Estimates for ideal, clean interfaces

P21/c MoO2(100)/Pm-3m ZrIr3(111) / surrogate r2SCAN+rVV10 / W_sep: 2.6 J/m²
P63/mmc MnAs(10-10) on I4/mmm MoSi2(110) / surrogate r2SCAN+rVV10 / W_sep: 2 J/m²
Pmmn CuTe(001) on Pmc21 AlInN2(010) [wurtzite (10-10)] / surrogate r2SCAN+rVV10 (remark: this method failed a lab check: work of separation) / W_sep: 0.5 J/m²
Pm-3m HoHg(100) on I41/a SrMoO4(112) / surrogate r2SCAN+rVV10 (remark: this method failed a lab check: work of separation) / W_sep: 2.3 J/m²
Pnnm PtGe2(110)/I-42d ZnSnAs2(110) / surrogate r2SCAN+rVV10 (remark: this method failed a lab check: work of separation) / W_sep: 0.9 J/m²
Fd-3m ScNi2(110)/Fm-3m NiSi2(110) / surrogate r2SCAN+rVV10 / W_sep: 3.7 J/m²
F-43m GaAs(110)/R-3m KLuS2(0001) / surrogate r2SCAN+rVV10 / W_sep: 0.3 J/m²
F-43m GaP(111)B/F-43m AlP(111)A / surrogate r2SCAN+rVV10 / W_sep: 2.9 J/m²
Pm-3m TbZn(110)/F-43m TiNiSn(110) / surrogate r2SCAN+rVV10 (remark: this method failed a lab check: work of separation) / W_sep: 2.8 J/m²
Fm-3m PtSn2(111)/P213 PtAl(111) / surrogate r2SCAN+rVV10 / W_sep: 2.2 J/m²
P42/mnm CoGa3(111) on Cmc21 MoP2(111) / surrogate r2SCAN+rVV10 / W_sep: 2.1 J/m²
I4/mmm PbF4(001)/Pm-3m Na3OCl(110) / surrogate r2SCAN+rVV10 / W_sep: 1.5 J/m²